* iron oxybromide (FeOBr) [No. 32]: ML-r²SCAN+U hole eff. mass 1.5 m0
* OsCoW [No. 40]: ML-r²SCAN estimated E_gap 0.0 eV
* monoclinic zirconium triselenide (001)/cubic barium stannate (100) stack, coincidence cell 2: ML-r²SCAN+rVV10 with HSE06 band edges valence band offset Ev(ZrSe3) − Ev(BaSnO3) 0.6 eV
* calcium pyrotantalate (Ca2Ta2O7) [No. 4], (100)-oriented surface, from the bulk band edges: ML-r²SCAN E_vac − E_VBM 6.4 eV